| Crystal | Space group | Functional | Onset of direct absorption at 10 per μm [eV] |
|---|---|---|---|
| monoclinic LaSbS<sub>3</sub> | P2<sub>1</sub>/c | ML-r2SCAN+rVV10 shifted to the HSE06 gap | 3.0 |
| monoclinic LaSnSe<sub>3</sub> | P2<sub>1</sub>/c | ML-r2SCAN+rVV10 shifted to the HSE06 gap | 2.2 |
| Be2(AsO4)F | Cc | ML-r2SCAN shifted to the HSE06 gap | 7.9 |
| tetragonal HfZrBiCl<sub>11</sub> | P-4m2 | ML-r2SCAN shifted to the HSE06 gap | 4.5 |
| Mg2O(OH)2 | R3 | ML-r2SCAN+rVV10 shifted to the HSE06 gap | 7.1 |
| tetragonal Ca<sub>2</sub>HgCdMo<sub>4</sub>O<sub>16</sub> | P-4 | ML-r2SCAN+rVV10 shifted to the HSE06 gap | 4.6 |
| TeMoS3O3 | P-1 | ML-r2SCAN shifted to the HSE06 gap | 2.3 |
| monoclinic FrLi<sub>3</sub>AlAu<sub>2</sub>F<sub>13</sub> | C2/c | ML-r2SCAN shifted to the HSE06 gap | 6.0 |
| ScSiO2N | C2/c | ML-r2SCAN shifted to the HSE06 gap | 5.5 |
| rhombohedral CsK<sub>3</sub>Th<sub>2</sub>F<sub>12</sub> | R-3 | ML-r2SCAN shifted to the HSE06 gap+SOC | 9.1 |
| hexagonal InSeF | P6<sub>3</sub>mc | ML-r2SCAN+rVV10 shifted to the HSE06 gap | 3.5 |
| trigonal CsFeTaO<sub>6</sub> | P312 | ML-r2SCAN+U shifted to the HSE06 gap | 2.2 |
| tetragonal Ca<sub>5</sub>SeS<sub>4</sub> | I4/mmm | ML-r2SCAN+rVV10 shifted to the HSE06 gap | 4.4 |
| triclinic Cs<sub>3</sub>CdHg<sub>2</sub>Sb<sub>3</sub>O<sub>9</sub> | P1 | ML-r2SCAN+rVV10 shifted to the HSE06 gap | 3.8 |
| triclinic H<sub>24</sub>C<sub>24</sub>S<sub>5</sub>Cl<sub>2</sub>O<sub>3</sub> | P1 | ML-r2SCAN+rVV10 shifted to the HSE06 gap | 3.2 |
| monoclinic C<sub>19</sub>H<sub>16</sub>ClNO<sub>3</sub> | P2<sub>1</sub> | ML-r2SCAN+rVV10 shifted to the HSE06 gap | 4.1 |
| rhombohedral Ir<sub>2</sub>AgSbO<sub>6</sub> | R3 | ML-r2SCAN+U shifted to the HSE06 gap | 2.7 |
| tetragonal MgV<sub>2</sub>CrF<sub>6</sub> | I4/mmm | ML-r2SCAN+U shifted to the HSE06 gap | 5.4 |
| Gd3O2Cl5 | Pnma | ML-r2SCAN shifted to the HSE06 gap | 6.6 |
| monoclinic Nb<sub>2</sub>Pd<sub>3</sub>Se<sub>8</sub> | C2/m | ML-r2SCAN+rVV10 shifted to the HSE06 gap | 1.3 |
| rhombohedral cobalt dihydride (CoH<sub>2</sub>) | R-3m | ML-r2SCAN+U+rVV10 shifted to the HSE06 gap | 2.2 |
| monoclinic CsBa<sub>2</sub>V<sub>4</sub>OsO<sub>16</sub> | P2<sub>1</sub> | ML-r2SCAN shifted to the HSE06 gap | 2.5 |
| cubic Sr<sub>3</sub>YP<sub>3</sub> | P2<sub>1</sub>3 | ML-r2SCAN shifted to the HSE06 gap | 2.3 |
| triclinic Li<sub>8</sub>Be<sub>5</sub>(BO<sub>3</sub>)<sub>6</sub> | P-1 | ML-r2SCAN shifted to the HSE06 gap | 9.0 |
| NiHf2O2(PO4)2 | P21/c | ML-r2SCAN+U shifted to the HSE06 gap | 6.5 |
| monoclinic Rb<sub>5</sub>IrO<sub>6</sub> | C2/m | ML-r2SCAN shifted to the HSE06 gap | 1.4 |
| tetragonal K<sub>5</sub>AsP<sub>4</sub>S<sub>12</sub> | P4<sub>2</sub>/m | ML-r2SCAN+rVV10 shifted to the HSE06 gap | 3.5 |
| monoclinic LiCo<sub>2</sub>O<sub>4</sub> | C2/c | ML-r2SCAN+U shifted to the HSE06 gap | 2.8 |
| rhombohedral LaH<sub>2</sub>F | R-3m | ML-r2SCAN+rVV10 shifted to the HSE06 gap | 3.8 |
| tetragonal Fr<sub>2</sub>FeH<sub>5</sub> | P4/mmm | ML-r2SCAN shifted to the HSE06 gap | 4.1 |
| orthorhombic K<sub>2</sub>Fe<sub>3</sub>Se<sub>4</sub> | Ima2 | ML-r2SCAN+rVV10 shifted to the HSE06 gap | 2.4 |
| RbGa3F8 | P4/nmm | ML-r2SCAN shifted to the HSE06 gap | 5.8 |